Estimates from a network trained on simulations for materials that may not exist.

| Crystal | Space group | System | Theory | Remark | Result |
|---|---|---|---|---|---|
| Ba3LiSe3 | P-3, no. 147 | - | ML-HSE06 | - | predicted band gap 0.37 eV |
| Cu2HgSiSe4 (010) covered by Si (111) | - | - | ML-r2SCAN+rVV10 with HSE06 band edges | - | valence offset (film less substrate) 0.35 eV |
| (0001) Mo3Se6Y surface | P6322, no. 182 | - | ML-RPBE | - | adsorption energy of CO by RPBE -0.81 eV |
| amorphous Ge41Ag3Te56 | - | - | ML-r2SCAN+rVV10 | a learned potential made the glass | density 5.63 g/cm³ |
| (110) InSi2Y surface | Cmcm, no. 63 | - | ML-r²SCAN | - | work function 3.62 eV |
| Cd2Mg3O8Sr3 | Cmmm, no. 65 | - | ML-r²SCAN | - | shear modulus 65 GPa |
| CrIr electrode on HfO2 | - | - | ML-r²SCAN | a learned potential made the glass; this method failed a lab check | effective work function 4.35 eV |
| Ti0.5Ge0.5O1.71N0.19 in contact with 4H-SiC | - | - | ML-r2SCAN with hybrid band edges | a learned potential made the glass; this method failed a lab check | electron barrier 0.14 eV |
| (010) As2MgRa2 surface | Ibam, no. 72 | - | ML-r²SCAN | - | ionization energy 2.65 eV |
| graphite/monolayer TiS3 | - | - | ML-r2SCAN+rVV10 with HSE06 band edges | this method failed a lab check | electron barrier 0.30 eV |
| Ta5Ti | C2/m, no. 12 | - | ML-r²SCAN | - | bulk modulus 182 GPa |
| Li2O3Ti | C2/c, no. 15 | - | ML-r²SCAN | - | static permittivity 35.5 |
| CaYO3 | P6322 | - | ML-r²SCAN | - | shear modulus 45.1 GPa |
| LaLi2Se4Y | P2/m, no. 10 | neutral vacant lanthanum site (Va_La), at the La-rich extreme | ML-r²SCAN | - | defect formation energy 8.31 eV |
| (100) MnN surface | Fm-3m, no. 225 | - | ML-RPBE | - | adsorption energy of O by RPBE 1.54 eV |
| Cr3Ru | Pm-3n, no. 223 | - | ML-r²SCAN | - | plasma frequency 2.41 eV |
| GaO2S4SiV8 | I4/mmm, no. 139 | - | ML-r2SCAN+rVV10 | - | energy of formation -1.21 eV/atom |
| (221) As2O5PtSr surface | Cm, no. 8 | - | ML-r²SCAN | - | surface energy 0.51 J/m2 |
| amorphous Ga39Se8Te53 | - | - | an ML model of a learned potential | - | density 5.01 g/cm³ |
| amorphous AlTeScOxNy (Al:Te:Sc = 59:23:18, O:N = 95:5) | - | - | ML-r2SCAN+rVV10 | a learned potential made the glass | density 4.04 g/cm³ |
| Mg2Rh3V | Cmmm, no. 65 | - | ML-r²SCAN | - | predicted band gap 0.00 eV |
| (01-18) LiO2Ta surface | R-3m, no. 166 | - | ML-r²SCAN | - | work function 2.90 eV |
| K3NaY3Cr9S12 | Fmmm | - | ML-r²SCAN | - | bulk modulus 43.8 GPa |
| Th2Zr21Zn22Ga7 | Imm2 | - | ML-r²SCAN | - | phonon-limited resistivity at 300 K 118 μΩ cm |